Predictions of a model fitted to DFT for known or invented materials

ML-HSE06+SOC run on AlₓGa₁₋ₓSb (x = 0.0625)/Al₀.₃₇₅Ga₀.₆₂₅As₀.₇₅Sb₀.₂₅ heterojunction, strained to GaAs (001) (remark: this method failed a lab check) finished: valence band offset of the first layer with respect to the second layer = 0.93 eV
ML-HSE06+SOC run on Mg0.375Cd0.125Zn0.5O/AlN on ZnO(0001) (remark: this method failed a lab check) finished: valence band offset of the first layer with respect to the second layer = 0.17 eV
ML-HSE06+SOC run on Si0.1875Ge0.75Sn0.0625/In0.375Al0.625P on Cd0.625Mg0.375S(110) (remark: this method failed a lab check) finished: valence band offset of the first layer with respect to the second layer = 1.26 eV
ML-HSE06+SOC run on In0.9375Ga0.0625P/In0.4375Ga0.5625As on InP(001) (remark: this method failed a lab check) finished: valence band offset of the first layer with respect to the second layer = -0.44 eV
ML-HSE06+SOC run on GaAs₁₋ₓSbₓ (x = 0.6875)/InₓAl₁₋ₓAs (x = 0.8125) heterojunction, strained to GaSb (001) (remark: this method failed a lab check) finished: valence band offset of the first layer with respect to the second layer = 0.56 eV
ML-HSE06+SOC run on Hg₀.₁₈₇₅Cd₀.₈₁₂₅S₀.₀₆₂₅Te₀.₉₃₇₅/Hg₀.₆₂₅Zn₀.₃₁₂₅Mg₀.₀₆₂₅Te heterojunction, strained to Hg₀.₁₈₇₅Mg₀.₈₁₂₅Te (001) (remark: this method failed a lab check) finished: valence band offset of the first layer with respect to the second layer = -0.21 eV
ML-HSE06+SOC run on InAs₁₋ₓPₓ (x = 0.375)/Al₀.₅Ga₀.₅As₀.₇₅Sb₀.₂₅ heterojunction, strained to In₀.₆₂₅Al₀.₃₇₅As (001) (remark: this method failed a lab check) finished: valence band offset of the first layer with respect to the second layer = -0.18 eV
ML-HSE06+SOC run on ZnO/In₀.₁₈₇₅Al₀.₆₂₅Ga₀.₁₈₇₅N heterojunction, strained to ZnO (101̄0) (remark: this method failed a lab check) finished: valence band offset of the first layer with respect to the second layer = 0.24 eV
ML-HSE06+SOC run on AlAs/In₀.₆₂₅Al₀.₁₈₇₅Ga₀.₁₈₇₅P heterojunction, strained to In₀.₃₇₅Ga₀.₆₂₅As (001) (remark: this method failed a lab check) finished: valence band offset of the first layer with respect to the second layer = 0.04 eV
ML-HSE06+SOC run on Si₁₋ₓGeₓ (x = 0.5)/Si₁₋ₓGeₓ (x = 0.625) heterojunction, strained to Si (001) (remark: this method failed a lab check) finished: valence band offset of the first layer with respect to the second layer = -0.14 eV
ML-HSE06+SOC run on GaAs₀.₁₈₇₅P₀.₇₅Sb₀.₀₆₂₅/In₀.₁₈₇₅Al₀.₅Ga₀.₃₁₂₅As₀.₃₇₅P₀.₆₂₅ heterojunction, strained to GaAs (001) (remark: this method failed a lab check) finished: valence band offset of the first layer with respect to the second layer = 0.41 eV
ML-HSE06+SOC run on AlₓGa₁₋ₓAs (x = 0.5625)/MgSe₁₋ₓTeₓ (x = 0.1875) heterojunction, strained to InP (001) (remark: this method failed a lab check) finished: valence band offset of the first layer with respect to the second layer = 1.17 eV
ML-HSE06+SOC run on AlAs0.6875P0.3125/GaAs0.5P0.5 on In0.4375Al0.5625As(001) (remark: this method failed a lab check) finished: valence band offset of the first layer with respect to the second layer = -0.52 eV
ML-HSE06+SOC run on In₀.₁₂₅Al₀.₈₇₅As₀.₃₇₅Sb₀.₆₂₅/In₀.₆₂₅Al₀.₃₇₅As₀.₅Sb₀.₅ heterojunction, strained to AlAs₀.₃₇₅Sb₀.₆₂₅ (001) (remark: this method failed a lab check) finished: valence band offset of the first layer with respect to the second layer = -0.23 eV
ML-HSE06+SOC run on AlAs₁₋ₓPₓ (x = 0.625)/AlAs₁₋ₓPₓ (x = 0.1875) heterojunction, strained to GaAs₀.₃₁₂₅Sb₀.₆₈₇₅ (001) (remark: this method failed a lab check) finished: valence band offset of the first layer with respect to the second layer = -0.08 eV
ML-HSE06+SOC run on InₓAl₁₋ₓAs (x = 0.4375)/InₓAl₁₋ₓAs (x = 0.0625) heterojunction, strained to InP (001) (remark: this method failed a lab check) finished: valence band offset of the first layer with respect to the second layer = 0.06 eV